Surrogate-model predictions

- monoclinic HfO2, I interstitial [+1]: surrogate r2SCAN migration barrier 1.87 eV
- Ga2O3 (C2/m), W on the Ga site paired with a Ga vacancy, q = 0, β-phase: ML-HSE06 migration barrier 3.05 eV
- α-quartz SiO2 (P3221), one C atom in an interstitial position next to Hf at a site normally held by Si: ML-predicted HSE06 binding energy (positive if they attract) (Fermi level at the valence band's top) 0.63 eV
- wurtzite ZnO (P63mc), complex of boron replacing a zinc atom and fluorine substituting for oxygen: estimated HSE06 neutral-state association energy -0.25 eV
- 4H-SiC, substitutional Ta on the Si site immediately neighbouring the Si-on-C substitution: ML-predicted HSE06 (remark: shallow levels aren't counted) transition level below conduction band (0/-1) 0.2 eV
- BN, Pd atom at an interstitial site with charge 0, zinc-blende: ML-r2SCAN migration barrier 1.33 eV
- theta-Al2O3 (C2/m), 1NN complex of Ni at an interstitial site with the Sc-on-Al substitution: ML-predicted HSE06 binding energy (positive if they attract) (Sc_Al(0) + Ni_i(+1) → Sc_Al–Ni_i(+1)) 0.19 eV
- CdTe, interstitial Ti atom in the +4 charge state, zinc-blende: surrogate r2SCAN diffusion barrier 1.33 eV
- La2O3 (P-3m1), -3 state of As on La moving with a neighbouring V_La, hexagonal: ML-predicted r2SCAN rate-limiting migration barrier 1.92 eV
- GaN (P63mc), +1 state of Br on N moving with a neighbouring V_N, wurtzite: ML-predicted r2SCAN migration energy 4.32 eV
- bulk 2H-MoS2, nearest-neighbor pair of Ta on the Mo site and a Ge atom occupying a Mo site: ML-estimated HSE06 pair binding energy (Ge_Mo(-2) + Ta_Mo(-1) → Ge_Mo–Ta_Mo(-3)) -0.87 eV
- silicon, Pd on Si's site next to Pt on Si's site: estimated HSE06 (remark: shallow levels aren't counted) transition level above valence band (-1/-2) 1.05 eV
- Hf0.5Zr0.5O2 in hafnia's polar orthorhombic form, with Hf and Zr in alternate (001) planes, complex of the Be_i defect and the Al_Zr substitutional defect at nearest-neighbour separation: estimated HSE06 energy lowering upon pairing, Al_Zr(-1) + Be_i(-2) → Al_Zr–Be_i(-3) 0.13 eV
- 2H-WS2 (P63/mmc), substitutional lutetium on the tungsten sublattice paired with a Re_W substitution: ML-estimated HSE06 binding energy of the pair in charge state 0 0.49 eV
- ZrSiO4 (I41/amd), complex of Al on the Si sublattice and substitutional Sr on the Si site at nearest-neighbour separation: ML-predicted HSE06 (remark: shallow levels aren't counted) transition level above valence band (0/-1) 1.28 eV
- beta-Si3N4, nearest-neighbour configuration of interstitial Na and substitutional Se on the N site: estimated HSE06 neutral-state association energy 2.46 eV
- ZrO2, vacancy-mediated Zn_Zr (V_Zr partner) [-4], monoclinic: ML-predicted r2SCAN diffusion barrier 2.43 eV
- SiGe, ordered as zinc blende (the real alloy is random), F_Si-O_i complex: ML-estimated HSE06 energy gain upon F_Si(-1) + O_i(0) → F_Si–O_i(-1) 1.17 eV
- TaN, vacancy-mediated Be_N (V_N partner), WC-type: ML-predicted r2SCAN rate-limiting migration barrier 4.31 eV
- wurtzite AlN, complex of substitutional Cl on the N sublattice and a Ti_Al substitution: ML-estimated HSE06 energy gain upon Cl_N(0) + Ti_Al(-1) → Cl_N–Ti_Al(-1) 1.07 eV
- rock-salt MgO, complex of a single C atom replacing O and one P atom in place of a host O atom at nearest-neighbour separation: ML-predicted HSE06 binding energy for all-neutral constituents 2.29 eV
- sphalerite (ZnS), complex of Se on the S sublattice and the Fe_Zn substitutional defect at nearest-neighbour separation: estimated HSE06 binding energy (positive if they attract) (between neutral defects) 0.19 eV
- cubic diamond (C), B occupying one C site with interstitial H as its nearest neighbour: ML-HSE06 binding energy of the neutral pair 3.61 eV
- CuAu-I ordered InGaAs2 (P-4m2), Na at a site normally held by Ga with P on the Ga sublattice as its nearest neighbour, an ordered alloy: estimated HSE06 fixed-charge binding energy for Na_Ga(-2) + P_Ga(+2) → Na_Ga–P_Ga(0) 1.25 eV